Properties predicted by machine learning for possibly hypothetical materials

ML-r2SCAN meta-GGA run on monoclinic Mo₂Al₃Ti₂ [C2/m, no. 12] finished: 700–1350 nm absorption cross section per volume of a sphere in water in the small-particle limit = 4.30 μm²/μm³